We used a machine-learned model to estimate what the named method would give for every value below; these are not calculations or measurements. Some random noise has been added.

This section concerns a single Ag interstitial at the buried interface of amorphous Al0.6Nd0.4O1.5-covered Si(001) (remark: an idealized interface; a learned potential made the glass), whose segregation energy (final minus initial energy as the dopant leaves the semiconductor interior for the best interface site) in surrogate r2SCAN is about -0.97 eV.
We report the surrogate r2SCAN energy of segregation (dopant at the optimal interface site minus dopant in the semiconductor) for the F_i defect placed at the BaSi6-on-Si(001) interface (remark: an idealized interface) as -3.1 eV.
The surrogate r2SCAN+rVV10 functional places the work of separation for Rh(111) on orthorhombic perovskite-type LaScO3(001) with 7.5e14 atoms/cm² of F between them (remark: this method failed a lab check: a work of adhesion's change between two substrates) at 2.3 J/m².
Note that the surrogate HSE06 binding energy (neutral pair relative to its separate neutral parts, positive if bound) for rutile SnO2 containing an interstitial F atom and the Mn_Sn substitutional defect as nearest neighbours is about 2.0 eV.
